formula; space group; functional; result
Lu24Tl7SiC8; Pm; ML-r²SCAN; mean interband ε2 from 800 to 2500 nm 18.3
LiMnAlH6; P21/c; ML-r2SCAN shifted to the HSE06 gap; refractive index at 589 nm 2.25